Al1 Cr1 Mn1 O6 (space group P4<sub>2</sub>nm) by ML-DFT-r2SCAN → width of the magnon spectrum 100 meV
CuZrO3 (space group Pmma) by ML-r²SCAN+U → width of the magnon spectrum 78 meV